formula  functional  remark  Ec − EF at the interface [eV]
film of titanium(101̄0) on MgPSe₃(0001)  ML-r2SCAN+rVV10 with HSE06 band edges  this method failed a lab check  1.6
Cmcm ZrSi2(010) on P-43m Cu3VS4(110)  ML-r2SCAN+rVV10 with HSE06 band edges  this method failed a lab check  0.7
film of titanium trialuminide (001) on nickel oxide (100)  ML-r2SCAN+rVV10 with HSE06 band edges  this method failed a lab check  2.2
film of PtSn(101̄1) on yttrium scandate (001)  ML-r2SCAN+rVV10 with HSE06 band edges  this method failed a lab check  3.5